According to ML-r2SCAN+rVV10 with HSE06 band edges, MgBr2(0001) [P-3m1]/MgTi2O5(001) [Cmcm] has a valence offset (film less substrate) of -1.00 eV.